Surrogate-model predictions (not calculations)

We ran ML-r²SCAN+rVV10 on CsSbCl₄(121) surface (#13) and found that its valence band maximum below the vacuum level is 6.60 eV. When RbGeAs₄BrO₇ (#159) is calculated with ML-r²SCAN+rVV10, the conduction-band effective mass is 0.79 m_e. When nitrogen substituting for antimony in ZnBa₂Sb₂ (#72) (under the most favorable growth conditions for the defect) is calculated with ML-r²SCAN+rVV10 with HSE06 band edges (remark: further charges may be stable), the formation energy ΔEf with the Fermi level at the center of the bandgap is 2.30 eV. When Pt3Pb on amorphous ZrO2 is calculated with ML-DFT (r2SCAN) (remark: a learned potential made the glass), the work of separation with slabs frozen at the interface geometry is 0.74 J m-2. When Ti₄SiAsN₂(11-20) surface (#187) is calculated with ML-RPBE, the nitrogen adsorption energy calculated with the RPBE functional is -1.12 eV. When a neutral Y vacancy in Y2Fe3Si4 (Ibam) (Y-rich) is calculated with ML-DFT (r2SCAN), the E_f is 4.07 eV. We ran ML-r²SCAN+rVV10 on Cr₃Si(110) [Pm-3n] on BaSe(100) [Fm-3m] (remark: this method failed a lab check) and found that its W_sep is 1.41 J m-2. When Ti₂N on top of SiGe(001) is calculated with ML-r²SCAN with HSE06 band edges (remark: this method failed a lab check), the Ec − EF at the interface is 0.62 eV.